Surrogate-model predictions

Q: What does ML-HSE06 give for lithium at a gallium site paired with interstitial gallium in wurtzite GaN?
A: The binding energy of the complex formed via Li_Ga(-2) + Ga_i(+3) → Li_Ga–Ga_i(+1) is 5.58 eV.

Q: What does estimated HSE06 give for the Ag_Si-Fe_i pair in silicon (remark: shallow levels aren't counted)?
A: The 0/-1 level relative to the VBM is 0.71 eV.

Q: What does estimated HSE06 give for Mo on Ga's site next to interstitial O in beta-Ga2O3 (C2/m)?
A: The reaction energy gain for Mo_Ga(+2) + O_i(+1) → Mo_Ga–O_i(+3) is -0.04 eV.

Q: What does surrogate HSE06 give for the Cd_Si-V_N pair in beta-Si3N4 (remark: shallow levels aren't counted)?
A: The E_C − ε(+1/-1) is 4.51 eV.